Learned estimates of DFT results for possibly hypothetical materials:

Calculations on Ir(111) in contact with 4H-type SiC(101̄0) with ML-r²SCAN+rVV10 with HSE06 band edges yield an n-type Schottky barrier of 1.94 eV.
With ML-r²SCAN+rVV10 with HSE06 band edges, we obtain for In(101) in contact with YVO₄(110) an n-type Schottky barrier of 0.24 eV.
With ML-r²SCAN+rVV10 with HSE06 band edges, we obtain for Ir(001) in contact with TeO₂(101) an n-type Schottky barrier of 2.12 eV.
With ML-r²SCAN+rVV10 with HSE06 band edges, we obtain for Ir(001) in contact with SnO2-terminated BaSnO₃(001) an n-type Schottky barrier of 0.39 eV.
With ML-r²SCAN+rVV10 with HSE06 band edges, we obtain for Ag(111) on Y2Si2O7(111) (thortveitite structure) an n-type Schottky barrier of 2.66 eV.
With ML-r²SCAN+rVV10 with HSE06 band edges, we obtain for Be(0001) on CaO(110) (rock salt structure) an n-type Schottky barrier of 1.78 eV.
With ML-r²SCAN+rVV10 with HSE06 band edges, we obtain for Os(0001) in contact with corundum-type Ga₂O₃(011̄2) an n-type Schottky barrier of 1.53 eV.
Calculations on Mo(110) on CaWO4(112) (scheelite structure) with ML-r²SCAN+rVV10 with HSE06 band edges yield an n-type Schottky barrier of 1.14 eV.
Calculations on Cr(110) in contact with Zr-terminated SrZrO₃(101) with ML-r²SCAN+rVV10 with HSE06 band edges yield an n-type Schottky barrier of 1.47 eV.
Calculations on Al₃Sc(111) in contact with diamond-type C(110) with ML-r²SCAN+rVV10 with HSE06 band edges yield an n-type Schottky barrier of 4.15 eV.
Calculations on Fe(110) in contact with LiNbO₃(112̄0) with ML-r²SCAN+rVV10 with HSE06 band edges yield an n-type Schottky barrier of 0.94 eV.
Calculations on Au(111) in contact with CaMoO₄(001) with ML-r²SCAN+rVV10 with HSE06 band edges yield an n-type Schottky barrier of 1.17 eV.
Calculations on Pt(111) on GeO2(101) (rutile structure) with ML-r²SCAN+rVV10 with HSE06 band edges yield an n-type Schottky barrier of 1.07 eV.
With ML-r²SCAN+rVV10 with HSE06 band edges, we obtain for V(110) in contact with LiYF₄(112) an n-type Schottky barrier of 3.50 eV.
Calculations on Ru(0001) in contact with YAlO₃(001) with ML-r²SCAN+rVV10 with HSE06 band edges yield an n-type Schottky barrier of 3.54 eV.
Calculations on Pb(001) in contact with α-silicon nitride-type Si₃N₄(0001) with ML-r²SCAN+rVV10 with HSE06 band edges yield an n-type Schottky barrier of 3.96 eV.
With ML-r²SCAN+rVV10 with HSE06 band edges, we obtain for Ru(0001) in contact with KBr(110) an n-type Schottky barrier of 2.08 eV.
Calculations on Pb(111) on ZnAl2O4(001) (spinel structure) with ML-r²SCAN+rVV10 with HSE06 band edges yield an n-type Schottky barrier of 2.32 eV.
Calculations on Al₃Sc(111) in contact with NaF(110) with ML-r²SCAN+rVV10 with HSE06 band edges yield an n-type Schottky barrier of 2.17 eV.
Calculations on Bi(0001) in contact with YF₃(001) with ML-r²SCAN+rVV10 with HSE06 band edges yield an n-type Schottky barrier of 4.44 eV.
Calculations on CuAu(101) on Sr-ended SrSnO3(010) (orthorhombic perovskite structure) with ML-r²SCAN+rVV10 with HSE06 band edges yield an n-type Schottky barrier of 0.96 eV.
With ML-r²SCAN+rVV10 with HSE06 band edges, we obtain for Os(0001) on ScPO4(100) (zircon structure) an n-type Schottky barrier of 2.40 eV.
With ML-r²SCAN+rVV10 with HSE06 band edges, we obtain for Ni(001) on MgWO4(010) (wolframite structure) an n-type Schottky barrier of 0.74 eV.
Calculations on Ta(110) on WO3(010) (monoclinic tungsten trioxide structure) with ML-r²SCAN+rVV10 with HSE06 band edges yield an n-type Schottky barrier of -0.17 eV.
With ML-r²SCAN+rVV10 with HSE06 band edges, we obtain for La(111) in contact with Al-terminated LiAlO₂(101) an n-type Schottky barrier of 2.13 eV.
With ML-r²SCAN+rVV10 with HSE06 band edges, we obtain for Pt(111) in contact with ZnO(101̄0) an n-type Schottky barrier of 0.72 eV.
Calculations on Al(111) in contact with MgF₂(100) with ML-r²SCAN+rVV10 with HSE06 band edges yield an n-type Schottky barrier of 2.08 eV.
With ML-r²SCAN+rVV10 with HSE06 band edges, we obtain for Nb(110) in contact with CaCO₃(101̄4) an n-type Schottky barrier of 2.67 eV.
Calculations on Pd(111) on MgO(110) (rock salt structure) with ML-r²SCAN+rVV10 with HSE06 band edges yield an n-type Schottky barrier of 3.62 eV.
With ML-r²SCAN+rVV10 with HSE06 band edges, we obtain for Zn(0001) on YF3(001) (β-YF3 structure) an n-type Schottky barrier of 4.16 eV.
Calculations on NiAl(110) on Al2SiO5(001) (andalusite structure) with ML-r²SCAN+rVV10 with HSE06 band edges yield an n-type Schottky barrier of 3.39 eV.
Calculations on Ag(001) in contact with SrF₂(110) with ML-r²SCAN+rVV10 with HSE06 band edges yield an n-type Schottky barrier of 4.03 eV.